Rough figures, taken from calculations and perturbed at random

rutile germania in P4$_{2}$/mnm, Sb-vacancy pair (SbGe–VGe) | approximate HSE06 (remark: the host may rearrange around Sb_Ge–v_Ge(0)) | transition level (0/−2) above E$_{v}$: 1.61 eV
HfO2 in Pca21, C on O's site next to C on O's site | approximate HSE06 (remark: C_O–C_O(+4) may not be converged; a level of C_O–C_O may be missing) | transition level (+4/+2) above E$_{v}$: 2.5 eV
Si (silicon), Se-O pair ($\mathrm{Se_{Si}}$–$\mathrm{O_{i}}$) | approximate HSE06 | donor level (+1/0) above E$_{v}$: 0.65 eV
bixbyite indium(III) oxide, Ga-O pair ($\mathrm{Ga_{In}}$–$\mathrm{O_{i}}$) | approximate HSE06 | donor level (+1/0) above E$_{v}$: 1.14 eV
GaN (gallium nitride), As-Ca pair (AsN–CaGa) | approximate HSE06 (remark: As_N–Ca_Ga can rearrange into a lower defect) | triple donor level (+3/+2) above E$_{v}$: 0.6 eV
rhombohedral LAO, lanthanum–oxygen divacancy (VLa–VO) | approximate HSE06 | double acceptor level (−1/−2) above E$_{v}$: 4.17 eV
ceria (cerium dioxide) in Fm-3m, O-site vacancy (VO) | approximate HSE06 (remark: a lower state of v_O(+1) may be missing) | double donor level (+2/+1) above E$_{v}$: 2.54 eV
AlN (aluminum nitride), Zn-Zn pair (ZnAl–ZnAl) | approximate HSE06 | donor level (+1/0) above E$_{v}$: 0.59 eV
monoclinic ZrO2 in P21/c, N on O's site next to interstitial H | approximate HSE06 | transition level (+2/0) above E$_{v}$: 2.11 eV
corundum (aluminum oxide), Ge-vacancy pair (GeAl–VO) | approximate HSE06 (remark: Ge_Al–v_O can rearrange into a lower defect) | donor level (+1/0) above E$_{v}$: 5.49 eV
anatase (titanium dioxide), N-Y pair (NO–YTi) | approximate HSE06 | transition level (+1/−2) above E$_{v}$: 2.74 eV
monoclinic gallium(III) oxide, In-N pair (InGa–NO) | approximate HSE06 (remark: In_Ga–N_O(+4) can rearrange into a lower defect; In_Ga–N_O(+4) has rearranged away from the named sites; In_Ga–N_O(+4) may not be converged; the host may rearrange around In_Ga–N_O(+4)) | transition level (+4/+1) above E$_{v}$: 0.35 eV
cuprite copper(I) oxide, Mg-Zn pair (MgCu–ZnCu) | approximate HSE06 (remark: the host may rearrange around Mg_Cu–Zn_Cu(+1)) | double donor level (+2/+1) above E$_{v}$: 0.63 eV
InP (indium phosphide), C-vacancy pair (CP–VIn) | approximate HSE06 (remark: C_P–v_In(+1) can rearrange into a lower defect; C_P–v_In(0) can rearrange into a lower defect; C_P–v_In can rearrange into a lower defect) | donor level (+1/0) above E$_{v}$: 0.07 eV
tetragonal STO, oxygen–titanium divacancy (VO–VTi) | approximate HSE06 (remark: sensitive to the host's soft mode; the perfect host can distort, which the reference lacks; the host may rearrange around v_O–v_Ti(+1)) | transition level (+1/−2) above E$_{v}$: 1.97 eV
HfZrO4 in Pc, Sc on Hf's site next to Si on Hf's site, an ordered alloy | approximate HSE06 (remark: some electrons of Sc_Hf–Si_Hf(-2) may be the host's own) | double acceptor level (−1/−2) above E$_{v}$: 5.67 eV